A machine-learned model estimated all of the following values to approximate the stated functional; they are not calculations or measurements. Some random noise has been added.

With the estimated r2SCAN functional, the relaxed separation work for the interface between Cu(001) and N-ended tungsten carbide-type TaN(10-12) containing C at a dose of 2.2e14 cm^-2 (remark: not checked against measurements) works out to 1.8 J/m2.
For an overlayer of Al(111) on AlN(10-10) (wurtzite structure) with 6.5 F atoms per square nanometre at the buried interface (remark: this method failed its lab check), the estimated r2SCAN+rVV10 relaxed work of adhesion is about 2.5 J/m².
Estimated r2SCAN+rVV10 predicts the relaxed separation work (lower of the values for leaving the impurity on the film or on the substrate) for Rh(111) in contact with CoSi(001) (FeSi structure) across an interface containing N at a dose of 1.4e15 cm^-2 (remark: this method has passed no lab check, and failed one on pairs that react) to be about 1.3 J/m².
Question: For a layer of Au(111) on a substrate of rock salt-type NaF(001) with a sheet density of 2.9e14 O atoms per cm² sandwiched between them (remark: this method failed a lab check: a work of adhesion's change between two substrates), what is the relaxed interfacial work of separation in estimated r2SCAN+rVV10? Answer: 0.47 J/m².
